{"formula": "Co12Al2Mn3Se24", "sg": "I-4m2", "xc": "ML-HSE06", "predicted energy band gap [eV]": 1.09}
{"formula": "V2Ce3O9", "sg": "Cm", "xc": "ML-HSE06", "predicted energy band gap [eV]": 0.86}
{"formula": "Zr2K4PH2OF15", "sg": "P1", "xc": "ML-GW (G0W0@r2SCAN)", "predicted energy band gap [eV]": 9.66}
{"formula": "SrVO(PO4)", "sg": "C2/c", "xc": "ML-HSE06", "predicted energy band gap [eV]": 2.30}
{"formula": "Zr4SeS7", "sg": "P3m1", "xc": "ML-HSE06 with spin-orbit coupling", "predicted energy band gap [eV]": 1.28}
{"formula": "Ca4Zr3TiO12", "sg": "P-1", "xc": "ML-DD-r2SCANH with spin-orbit coupling", "predicted energy band gap [eV]": 5.48}
{"formula": "Sc4AmNaSe7", "sg": "Pmc2_1", "xc": "ML-HSE06", "predicted energy band gap [eV]": 0.80}
{"formula": "IrNb2S6", "sg": "C2/m", "xc": "ML-HSE06", "predicted energy band gap [eV]": 0.00}
{"formula": "Mg2MnC3N6", "sg": "C2/m", "xc": "ML-DD-RSH-CAM with spin-orbit coupling", "predicted energy band gap [eV]": 5.41}
{"formula": "RuAsTe", "sg": "P2_1/c", "xc": "ML-G0W0 with spin-orbit coupling", "predicted energy band gap [eV]": 1.12}
{"formula": "ZnSn5W6O24", "sg": "R3", "xc": "ML-HSE06", "predicted energy band gap [eV]": 3.29}
{"formula": "AlPSe2O2", "sg": "P222", "xc": "ML-HSE06", "predicted energy band gap [eV]": 2.99}